# Learned estimates of DFT results

Compound	Space group	System	Functional	Result
francium calcium iodide FrCaI3	Cmcm	(131) surface	ML-r2SCAN meta-GGA	ionization potential 6.01 eV
MgBe2Te3	Cc	-	ML-r2SCAN meta-GGA	mean lattice thermal conductivity with one isotope of each element at 300 K by the Boltzmann equation in r2SCAN 17.6 W/(m K)